Properties predicted by machine learning for known or invented materials (not calculations)

Crystal & Symmetry & Functional & B [GPa] \\
\hline
VPdBa & C2/c & ML-DFT-r2SCAN & 36 \\